Task: estimate the ML-HSE06 result for a C dopant on an As site in RuGa₃₁Sb₈As₂₄ in Cm (remark: further charges may be stable).
Answer: E(0/−) - E_VBM 0.1 eV

Task: estimate the ML-DD-RSH-CAM result for an As dopant on an O site in BaMoO₄ in I4₁/a (remark: further charges may be stable).
Answer: E(0/−) - E_VBM 4.9 eV

Task: estimate the ML-r2SCAN+rVV10 with HSE06 band edges result for a Ga vacancy defect in Y₉Ga₅S₂₁ in R3 (remark: further charges may be stable).
Answer: E(0/−) - E_VBM 1.1 eV

Task: estimate the ML-r2SCAN with HSE06 band edges result for a Ti dopant on an Y site in BaY₄Si₅O₁₇ in P2₁/m (remark: further charges may be stable).
Answer: E(0/−) - E_VBM 5.8 eV

Task: estimate the ML-DD-RSH-CAM result for As vacancy in AlGa3As4 in P-43m (remark: further charges may be stable).
Answer: E(0/−) - E_VBM 1.1 eV

Task: estimate the ML-DD-RSH-CAM result for antisite Sc on the La sublattice in La₂ScBO₆ in R3 (remark: further charges may be stable).
Answer: E(0/−) - E_VBM 6.2 eV

Task: estimate the ML-HSE06 result for a Co dopant on an In site in AgInS₂ in I4̄2d (remark: further charges may be stable).
Answer: E(0/−) - E_VBM 0.3 eV

Q: What does ML-r2SCAN with HSE06 band edges give for C on Bi's site in Bi2MoO6 in C2/m (remark: further charges may be stable)?
A: The E(0/−) - E_VBM is 2.6 eV.

Q: What does ML-r2SCAN+rVV10 with HSE06 band edges give for a P interstitial in LaZn₃P₃ in P6₃/mmc (remark: further charges may be stable)?
A: The E(0/−) - E_VBM is 0.4 eV.

Q: What does ML-r2SCAN with HSE06 band edges give for antisite Cu on the K sublattice in KCuO in I4/mmm (remark: further charges may be stable)?
A: The E(0/−) - E_VBM is 2.6 eV.

Q: What does ML-r2SCAN+rVV10 with HSE06 band edges give for interstitial Sb in K3Ag3Sb2 in R-3m (remark: further charges may be stable)?
A: The E(0/−) - E_VBM is 1.0 eV.

Q: What does ML-r2SCAN+rVV10 with HSE06 band edges give for Cl on S's site in WMoS4 in P-6m2 (remark: further charges may be stable)?
A: The E(0/−) - E_VBM is 1.4 eV.

Task: estimate the ML-r2SCAN+rVV10 with HSE06 band edges result for a Ca dopant on a Pr site in rhombohedral perovskite PrAlO₃ (remark: further charges may be stable; 4f levels left out).
Answer: E(0/−) - E_VBM 0.6 eV

Task: estimate the ML-r2SCAN with HSE06 band edges result for a Pm dopant on a Mo site in BaMo₄O₈(PO₄)₂ in I4̄2m (remark: further charges may be stable; 4f levels left out).
Answer: E(0/−) - E_VBM 2.0 eV

Task: estimate the ML-r2SCAN with HSE06 band edges result for an Ag interstitial in Ag₃AsS₄ in Pmn2₁ (remark: further charges may be stable).
Answer: E(0/−) - E_VBM 1.4 eV

Q: What does ML-r2SCAN+rVV10 with HSE06 band edges give for a Cr dopant on a Sn site in ZrSnS₃ in Pnma (remark: further charges may be stable)?
A: The E(0/−) - E_VBM is 1.1 eV.

Q: What does ML-HSE06 give for a C dopant on an O site in Sr₄CaO₅ in I4/m (remark: further charges may be stable)?
A: The E(0/−) - E_VBM is 3.3 eV.

Task: estimate the ML-r2SCAN+rVV10 with HSE06 band edges result for antisite Si on the Cu sublattice in Cu₂MgSiTe₄ in I4̄2m (remark: further charges may be stable).
Answer: E(0/−) - E_VBM 1.4 eV

Task: estimate the ML-HSE06 result for a Ru dopant on a Sc site in Sr₂BiScO₆ in P2₁/c (remark: further charges may be stable).
Answer: E(0/−) - E_VBM 3.3 eV

Q: What does ML-HSE06 give for Cs on As's site in CsMgAs in P4/nmm (remark: further charges may be stable)?
A: The E(0/−) - E_VBM is 1.4 eV.

Q: What does ML-r2SCAN+rVV10 with HSE06 band edges give for a Mg interstitial in SrMgCdP₂ in P2₁/m (remark: further charges may be stable)?
A: The E(0/−) - E_VBM is 1.8 eV.

Q: What does ML-HSE06 give for a S dopant on a N site in C₁₂H₈CuN₂O₄ in C2/c (remark: further charges may be stable)?
A: The E(0/−) - E_VBM is 3.1 eV.

Q: What does ML-HSE06 give for a vanadium dopant on an In site in InAlP₂ in I4̄2d (remark: further charges may be stable)?
A: The E(0/−) - E_VBM is 1.8 eV.

Q: What does ML-DD-RSH-CAM give for a Rh dopant on a B site in BaMn(BO₃)₂ in Cc (remark: further charges may be stable)?
A: The E(0/−) - E_VBM is 3.5 eV.

Q: What does ML-HSE06 give for an Al dopant on a Pb site in PbSe in Fm3̄m (remark: further charges may be stable)?
A: The E(0/−) - E_VBM is 0.8 eV.

Q: What does ML-HSE06 give for an O dopant on a Sb site in half-Heusler ZrRhSb (remark: further charges may be stable)?
A: The E(0/−) - E_VBM is 0.6 eV.

Task: estimate the ML-r2SCAN with HSE06 band edges result for antisite vanadium on the Si sublattice in LiVSiO₄ in Cmcm (remark: further charges may be stable).
Answer: E(0/−) - E_VBM 2.5 eV

Q: What does ML-HSE06 give for C on Sb's site in TbPtSb in F-43m (remark: further charges may be stable; 4f levels left out)?
A: The E(0/−) - E_VBM is 0.0 eV.

Q: What does ML-r2SCAN with HSE06 band edges give for a Na vacancy defect in KNaLiP₇ in P2₁2₁2₁ (remark: further charges may be stable)?
A: The E(0/−) - E_VBM is 0.4 eV.

Q: What does ML-DD-RSH-CAM give for N on O's site in BaPdTeO6 in P312 (remark: further charges may be stable)?
A: The E(0/−) - E_VBM is 3.6 eV.

Q: What does ML-HSE06 give for Co on Ga's site in Y3GaS6 in Cmc21 (remark: further charges may be stable)?
A: The E(0/−) - E_VBM is 0.7 eV.

Q: What does ML-r2SCAN with HSE06 band edges give for a Sc dopant on a Ti site in TiO₂ in P2₁/c (remark: further charges may be stable)?
A: The E(0/−) - E_VBM is 0.5 eV.